Provenance: each value below was estimated by a machine-learned model emulating the named method, and none was calculated or measured. Some random noise has been added.

The ML-predicted DFT-r2SCAN number for the best-site segregation energy (interface minus semiconductor interior) of a single Au interstitial at the Si(111) face beneath a layer of PdGa (remark: an idealized interface) is -1.91 eV.
Within ML-predicted DFT-HSE06, the binding energy (positive if they attract) (between neutral defects) for a substitutional C atom complexed with a substitutional Pt atom (C_Ge–Pt_Ge) in diamond-cubic germanium (Fd-3m, #227) comes to about 0.22 eV.
In the case of one Co atom in an interstitial position at the buried interface of RhGe-covered Ge(001) (remark: an idealized interface), the segregation energy per atom (most stable interface position minus a position inside the semiconductor) from ML-predicted DFT-r2SCAN is about -2.22 eV.
In ML-predicted r2SCAN+rVV10, the film-substrate work of separation (including relaxation, with the impurity remaining on the surface where it is more stable) associated with Bi(0001) deposited over S at 13.4 atoms per nm² on Ti-terminated TiB2(0001) (remark: this method has passed no lab check, and failed one on pairs that react) is about 0.80 J m⁻².
With exchange and correlation described by ML-predicted DFT-HSE06, the binding energy (positive if they attract) (between neutral defects) for the Au_i–C_i pair in ZnSe is 1.60 eV.
[ML-predicted r2SCAN+rVV10] The relaxed interfacial work of separation for the K(110)-on-YB6(111) interface carrying 11.8 O atoms per square nanometre (remark: this method has passed no lab check, and failed one on pairs that react) is 1.4 J m⁻².
With exchange and correlation described by ML-predicted DFT-HSE06, the binding energy of the complex (energy released on pairing) for neutral defects for an antimony–titanium defect pair (Sb_O–Ti_i) in monoclinic ZrO2 is 2.0 eV.
For the stepwise interstitial binding energy of the defect in Si made by adding the vanadium interstitial to a vacant site bordered by four Bi in substitutional positions (remark: all defects neutral), ML-predicted DFT-HSE06 yields 0.6 eV.
If ML-predicted DFT-HSE06 is used for a monovacancy with one Sn and one Mg substituted in its first shell in diamond-cubic germanium, the resulting vacancy-dopant cluster binding energy (amount by which the neutral cluster lies below all its isolated neutral parts) is about 2.4 eV.
We consider a Zr interstitial paired with a Cu interstitial (Zr_i–Cu_i) in tetragonal tin(II) oxide, for which the ML-predicted DFT-HSE06 binding energy (positive if they attract) (between neutral defects) is about 0.53 eV.
ML-predicted DFT-HSE06 incremental interstitial binding energy for Au at an interstitial site bound to the Mg4V cluster in diamond cubic Si (remark: all defects neutral): about 4.45 eV.
Applied to substitutional B at the boundary between Si(110) and a film of Ta (remark: an idealized interface), ML-predicted DFT-r2SCAN gives the interfacial dopant segregation energy as -0.5 eV.
Within ML-predicted DFT-HSE06, the incremental binding energy (separate cluster and interstitial minus the combined complex, all neutral) for the defect in diamond cubic Si (Fd-3m) made by adding interstitial vanadium to a vacancy with two Al on neighbouring lattice sites comes to about 2.4 eV.
What does ML-predicted DFT-HSE06 give for the E$_b$ for neutral defects (energy cost of separating the pair) of a defect pair of Nb at an interstitial site and Al substituting for Ge in zinc-blende GeSi (chemically ordered alloy)? 1.7 eV.
